Surrogate-model predictions

At the estimated r2SCAN+rVV10 level, yttrium hexaboride (110) on top of palladium monosilicide (101) shows a work of separation of 2.35 J/m^2.
According to estimated r2SCAN+rVV10, P63/mmc NiSb(10-11) on C2/c Cu6Sn5(001) has a work of separation of 2.16 J/m^2.
At the estimated r2SCAN+rVV10 level, trivanadium silicide (111) on top of tin(100) shows a work of separation of 2.94 J/m^2.
According to estimated r2SCAN+rVV10, Cu2HgSiTe4(001) on top of RbO(001) has a work of separation of 0.29 J/m^2.
At the estimated r2SCAN+rVV10 level, sodium(110) on top of zinc gallate (110) (remark: this method failed a lab check: work of separation) shows a work of separation of 1.61 J/m^2.
At the estimated r2SCAN+rVV10 level, lanthanum monotelluride (100) on top of BaNb7O9(001) shows a work of separation of 1.2 J/m^2.
According to estimated r2SCAN+rVV10, YZn(100) on top of hexagonal cadmium sulfide (10-10) (remark: this method failed a lab check: work of separation) has a work of separation of 2.04 J/m^2.
At the estimated r2SCAN+rVV10 level, a ruthenium aluminide (110)/silicon nitride (10−10) (α-silicon nitride structure) stack (remark: this method failed its lab check) shows a work of separation of 2.7 J/m^2.
According to estimated r2SCAN+rVV10, P-6m2 ZrTe(11-20) on P-31m CaSb2O6(10-11) (remark: this method failed a lab check: work of separation) has a work of separation of 2.47 J/m^2.
At the estimated r2SCAN+rVV10 level, zirconium tritelluride (001) on top of potassium zinc fluoride (110) (remark: this method failed a lab check: work of separation) shows a work of separation of 0.3 J/m^2.
According to estimated r2SCAN+rVV10, Ti2InN(0001) on top of lithium sulfide (110) (remark: this method failed a lab check: work of separation) has a work of separation of 1.58 J/m^2.
At the estimated r2SCAN+rVV10 level, P6/mmm YCo5(11-21) on P42/mnm RuO2(110) shows a work of separation of 3.35 J/m^2.
At the estimated r2SCAN+rVV10 level, Im-3m Na(110) on P63/mmc Ti(10-11) shows a work of separation of 1.2 J/m^2.
According to estimated r2SCAN+rVV10, SiGe(110) on top of iron diselenide (101) has a work of separation of 1.5 J/m^2.
At the estimated r2SCAN+rVV10 level, gold(111) on top of pentaniobium trisilicide (101) shows a work of separation of 3.14 J/m^2.
According to estimated r2SCAN+rVV10, ScPt(110) on top of dysprosium(0001) has a work of separation of 2.62 J/m^2.
At the estimated r2SCAN+rVV10 level, gold(111) on top of AgScO2(0001) (remark: this method failed a lab check: work of separation) shows a work of separation of 1.62 J/m^2.
According to estimated r2SCAN+rVV10, gold(100) on top of zinc diselenide (100) (remark: this method failed a lab check: work of separation) has a work of separation of 0.88 J/m^2.
At the estimated r2SCAN+rVV10 level, P63/mmc TaS2(0001) on I4/mcm CuAl2(101) shows a work of separation of 1.33 J/m^2.
According to estimated r2SCAN+rVV10, PrPt2(100) on top of tungsten disulfide (0001) (remark: this method failed a lab check: work of separation) has a work of separation of 0.97 J/m^2.
According to estimated r2SCAN+rVV10, I-42d ZnCN2(110) on Ibam Ba2ZnAs2(110) has a work of separation of 0.73 J/m^2.
According to estimated r2SCAN+rVV10, ditungsten carbide (101) on top of rhodium monotelluride (10-11) has a work of separation of 3.7 J/m^2.
According to estimated r2SCAN+rVV10, zirconium monogermanide (001) on top of nickel monosilicide (001) has a work of separation of 2.42 J/m^2.
At the estimated r2SCAN+rVV10 level, P-3c1 Mg4Nb2O9(0001) on Pnma SrCaSi(100) shows a work of separation of 1.68 J/m^2.
At the estimated r2SCAN+rVV10 level, P-6m2 LiPd(10-11) on Pm-3m ScRh3(100) shows a work of separation of 3.16 J/m^2.
According to estimated r2SCAN+rVV10, CuAu(101) on Ta2O5(111) (B-type pentoxide structure) (remark: this method failed a lab check: a work of adhesion's change between two substrates) has a work of separation of 0.68 J/m^2.
According to estimated r2SCAN+rVV10, a chromium(110)/nickel disilicide (110) (fluorite structure) stack (remark: this method has passed no lab check, and failed one on pairs that react) has a work of separation of 3.84 J/m^2.
According to estimated r2SCAN+rVV10, Pnma Nb2C(100) on Pm-3m FeRh(100) has a work of separation of 4.15 J/m^2.
At the estimated r2SCAN+rVV10 level, zirconium(10-10) on top of scandium phosphate (110) (remark: this method failed a lab check: work of separation) shows a work of separation of 1.42 J/m^2.
At the estimated r2SCAN+rVV10 level, a CuPd(110)/ruthenium diboride (110) (ruthenium diboride structure) stack (remark: this method has passed no lab check, and failed one on pairs that react) shows a work of separation of 3.68 J/m^2.
At the estimated r2SCAN+rVV10 level, Cu3Sn(100) on top of niobium ditelluride (20-1) shows a work of separation of 0.87 J/m^2.
According to estimated r2SCAN+rVV10, Ba3SnO(100) on top of thulium oxyiodide (001) (remark: this method failed a lab check: work of separation) has a work of separation of 0.91 J/m^2.